{"compound": "BeLa2BaO5", "space_group": "Immm", "method": "ML-r²SCAN shifted to the HSE06 gap", "birefringence at long wavelengths": 0.029}
{"compound": "C14H12O10Pb2S2", "space_group": "P21/c", "method": "ML-r²SCAN+rVV10", "estimated band gap with spin-orbit coupling [eV]": 3.26}